* Cu(001) coating on N-terminated antiperovskite-type Ti$_{3}$AlN(111): ML-r²SCAN+rVV10 (remark: this method failed a lab check) work of adhesion W$_{ad}$ (at most 2γ_metal) 2.9 J/m^2
* CuZn(110) on SrO(110) (rock salt structure): ML-r²SCAN+rVV10 (remark: this method failed a lab check) work of adhesion W$_{ad}$ (at most 2γ_metal) 1.4 J/m^2
* Fe(110) coating on O-terminated delafossite-type PtCoO$_{2}$(0001): ML-r²SCAN+rVV10 (remark: this method failed a lab check) work of adhesion W$_{ad}$ (at most 2γ_metal) 4.2 J/m^2
* Ir(111) coating on La-terminated X1 oxyorthosilicate-type La$_{2}$SiO$_{5}$(010): ML-r²SCAN+rVV10 (remark: this method failed a lab check) work of adhesion W$_{ad}$ (at most 2γ_metal) 1.1 J/m^2
* Ce(001) coating on CoO-terminated delafossite-type PtCoO$_{2}$(01$\bar{1}$1): ML-r²SCAN+rVV10 (remark: this method failed a lab check) work of adhesion W$_{ad}$ (at most 2γ_metal) 3.0 J/m^2
* Pd(111) on LaB6(111) (calcium hexaboride structure): ML-r²SCAN+rVV10 (remark: this method failed a lab check) work of adhesion W$_{ad}$ (at most 2γ_metal) 3.0 J/m^2
* Ru(0001) coating on TaN-terminated ε-Fe2N-type Ta$_{2}$N(10$\bar{1}$1): ML-r²SCAN+rVV10 (remark: this method failed a lab check) work of adhesion W$_{ad}$ (at most 2γ_metal) 3.6 J/m^2
* Pb(111) coating on tungsten carbide-type MoC(10$\bar{1}$1): ML-r²SCAN+rVV10 (remark: this method failed a lab check) work of adhesion W$_{ad}$ (at most 2γ_metal) 0.9 J/m^2
* Zn(0001) coating on baryte-type BaSO$_{4}$(001): ML-r²SCAN+rVV10 (remark: this method failed a lab check) work of adhesion W$_{ad}$ (at most 2γ_metal) 0.36 J/m^2
* Pd(111) coating on Ti-terminated 312 MAX-type Ti$_{3}$AlC$_{2}$(0001): ML-r²SCAN+rVV10 (remark: this method failed a lab check) work of adhesion W$_{ad}$ (at most 2γ_metal) 3.7 J/m^2
* Ta(110) on AlPO4(10−12) (berlinite structure): ML-r²SCAN+rVV10 (remark: this method failed a lab check) work of adhesion W$_{ad}$ (at most 2γ_metal) 1.4 J/m^2
* Mo(110) on Mo5Si3(101) (W5Si3 structure): ML-r²SCAN+rVV10 (remark: this method failed a lab check) work of adhesion W$_{ad}$ (at most 2γ_metal) 4.9 J/m^2
* Ni(111) coating on litharge-type SnO(001): ML-r²SCAN+rVV10 (remark: this method failed a lab check) work of adhesion W$_{ad}$ (at most 2γ_metal) 1.6 J/m^2
* Ta(110) on CaO(110) (rock salt structure): ML-r²SCAN+rVV10 (remark: this method failed a lab check) work of adhesion W$_{ad}$ (at most 2γ_metal) 2.2 J/m^2
* Be(0001) coating on olivine-type BeAl$_{2}$O$_{4}$(101): ML-r²SCAN+rVV10 (remark: this method failed a lab check) work of adhesion W$_{ad}$ (at most 2γ_metal) 1.2 J/m^2
* Ce(001) on LiF(001) (rock salt structure): ML-r²SCAN+rVV10 (remark: this method failed a lab check) work of adhesion W$_{ad}$ (at most 2γ_metal) 0.36 J/m^2